Compound	Space group	Case	Theory	Remark	Result
Co2MoIn	Fm-3m	-	ML-PBEsol	-	electron-phonon resistivity at 300 K 65 uOhm cm
Al5LaCa4O15	No. 12	-	ML-r2SCAN+U	-	ΔEf -3.10 eV per atom
Cu2IrTi2C2O3	R-3m	(01-18) surface	ML-r²SCAN	-	E_surf 1.02 J m⁻²
ZnSiAs2(110) covered by NaMgF3(101)	-	-	ML-r2SCAN+rVV10 with HSE06 band edges	-	valence band offset Ev(film) − Ev(substrate) -5.65 eV
W2Ir2V5Ta5Ca12	No. 12	-	ML-r²SCAN	-	modulus of rigidity 22.1 GPa
copper containing dissolved bromine at 900 kelvin	-	-	ML-r²SCAN	-	segregation free energy at grain boundaries (ΔF_seg) -1.09 eV
glassy 70.9Ta2O5–22.2TiO2–6.8PbO (mol%)	-	-	ML-r2SCAN with HSE06's shift	a learned potential made the glass; this method failed a lab check	predicted E_Tauc 4.44 eV
MgTa2N4	Cmcm	(100) surface, from the bulk band edges	ML-r²SCAN	-	IP 6.08 eV